Estimated by a model fitted to DFT

{"formula": "ferroelectric orthorhombic HfO2", "case": "Hf_{O}–Ti_{Hf} center", "xc": "ML-HSE06 hybrid DFT", "E_b ((Hf_{O}-Ti_{Hf})′′ from Hf_{O}′ + Ti_{Hf}′, > 0 is attractive) [eV]": 1.27}